Q: What does ML-r2SCANh give for Li2Ti6O13 (Cmm2, orthorhombic)?
A: The electronic dielectric constant is 4.45.

Task: estimate the ML-r²SCAN result for RbInO2 (R-3m, rhombohedral).
Answer: electronic dielectric constant 3.70

Task: estimate the ML-r2SCAN and r2SCAN+rVV10 result for KCdGeAs2 (P-1, triclinic).
Answer: electronic dielectric constant 8.9

Q: What does ML-HSE give for La2YAg4BiTe4O4 (Cm, monoclinic)?
A: The electronic dielectric constant is 8.7.